Estimates for ideal, clean interfaces

film of cubic BaMoO3 (100) on cubic ScSe (100) by surrogate r²SCAN+rVV10 => work of separation (WoS) 1.78 J m-2
film of hexagonal Lu (0001) on cubic ScAl3 (100) by surrogate r²SCAN+rVV10 => work of separation (WoS) 3.21 J m-2